Calculated results with some random noise added

{"compound": "polar orthorhombic HfO2", "system": "N substituting for O as a nearest neighbour of the Sc_Hf substitutional defect", "method": "approximate HSE06", "complex binding energy, N_O(+4) + Sc_Hf(-1) → N_O–Sc_Hf(+3) [eV]": 1.64}
{"compound": "wurtzite GaN", "space_group": "P63mc", "system": "nearest-neighbour configuration of Al substituting for Ga and the P_N substitutional defect", "method": "approximate HSE06", "transition level for +1/0 relative to the VBM [eV]": -0.26}